Approximate values from a learned model for possibly hypothetical materials (not first-principles results)

ML-DFT (r2SCAN) run on orthorhombic RbCuGeSe3 in P2221, No. 17 finished: isotopically pure average lattice thermal conductivity at 300 K (r2SCAN, BTE) = 0.86 W/mK
ML-DFT (r2SCAN) run on glassy La2O3-TeO2-ZrO2 (43.9 mol% La2O3 and 8.6 mol% ZrO2, balance TeO2) (remark: a learned potential made the glass) finished: total dielectric constant (electronic + ionic) = 20.0